Estimates, from a fitted model

Columns: ML-estimated refractive index; ML-estimated energy gap [eV]; ML-estimated Debye characteristic temperature [K]; ML-estimated volume per atom [Å³]
magnesium chloride fluoride (MgClF) | 1.56 8.7 420 16.2
Y0.3Fe1.7O3 | 2.55 2.0 570 10.5
KCoBr3 | 1.82 3.0 150 28
K2Zn2(MoO4)3 | 1.77 3.8 270 16.4
GeSn2S4 | 2.89 1.9 210 25
TiZn3O4F2 | 1.98 3.6 440 11.2
Ca0.8Gd0.0575F2.2 | 1.49 3.9 400 13.5
CsCoPd3O8 | 2.44 1.4 270 15.7
lithium aluminum disulfide (LiAlS2) | 2.05 4.8 420 19.7
Ca6Cu5S15 (R32) | 2.52 1.4 300 20
K2Mg2Se3O12 | 1.60 5.1 360 14.3
KGd(CrO4)2 (C2/c) | 1.95 2.5 310 15.0
calcium fluoride hydride (CaHF) | 1.64 5.4 520 13.2
NaNiAg3H6 | 2.27 2.2 270 10.4
Zn2PHS5 | 2.19 3.4 280 19.9
Cs2Sr2Cr3Mo2O18 | 1.88 2.3 240 17.1